ML-r²SCAN+rVV10 with HSE06 band edges predicts that Eu incorporated on the Cd sublattice in Cd4STe3 in Pmn21 (remark: further charges may be stable) has a (0/+) thermodynamic transition level above the valence band edge of 0.33 eV. ML-r²SCAN with HSE06 band edges predicts that the Si vacancy in Ga2SeSi in I-42d (remark: further charges may be stable) has a (0/+) thermodynamic transition level above the valence band edge of 0.36 eV.